{"compound": "RbScO2", "space_group": "#61", "method": "ML-r2SCAN+U shifted to the HSE06 gap", "Abbe number V_d": 40.3}
{"compound": "Mn3F8", "space_group": "#14", "method": "ML-r2SCAN+rVV10 shifted to the HSE06 gap", "Abbe number V_d": 7.9}
{"compound": "Mn7Ge4PtO16", "space_group": "#74", "method": "ML-r2SCAN+U shifted to the HSE06 gap", "Abbe number V_d": 19.9}
{"compound": "Li2U3WO12", "space_group": "P-1", "method": "ML-r2SCAN+U shifted to the HSE06 gap", "Abbe number V_d": 18.6}
{"compound": "BiGeNbO6", "space_group": "#1", "method": "ML-r2SCAN shifted to the HSE06 gap", "Abbe number V_d": 23.8}
{"compound": "Cs2GaP3O10", "space_group": "#14", "method": "ML-r2SCAN shifted to the HSE06 gap", "Abbe number V_d": 78}
{"compound": "SmBiTeSeIO7", "space_group": "#4", "method": "ML-r2SCAN shifted to the HSE06 gap", "Abbe number V_d": 14.6}
{"compound": "C13H16FNTe", "space_group": "#4", "method": "ML-r2SCAN+rVV10 shifted to the HSE06 gap", "Abbe number V_d": 19.7}
{"compound": "RbBaGdMoO6", "space_group": "C2/m", "method": "ML-r2SCAN shifted to the HSE06 gap", "Abbe number V_d": 17.2}
{"compound": "CaY2O4", "space_group": "#186", "method": "ML-r2SCAN shifted to the HSE06 gap", "Abbe number V_d": 42.8}
{"compound": "LiScTe2", "space_group": "#15", "method": "ML-r2SCAN+rVV10 shifted to the HSE06 gap", "Abbe number V_d": 7.5}
{"compound": "Ni2H3KBr4O4", "space_group": "#14", "method": "ML-r2SCAN+rVV10 shifted to the HSE06 gap", "Abbe number V_d": 18.3}
{"compound": "Rb2AgInF6", "space_group": "Fm-3m", "method": "ML-r2SCAN shifted to the HSE06 gap", "Abbe number V_d": 58.8}
{"compound": "KMgAlIn2F12", "space_group": "P1", "method": "ML-r2SCAN shifted to the HSE06 gap", "Abbe number V_d": 89}
{"compound": "CoSO4", "space_group": "Cmcm", "method": "ML-r2SCAN+U shifted to the HSE06 gap", "Abbe number V_d": 56.7}
{"compound": "Gd6CaO8(SO4)2", "space_group": "#5", "method": "ML-r2SCAN shifted to the HSE06 gap + SOC", "Abbe number V_d": 55.6}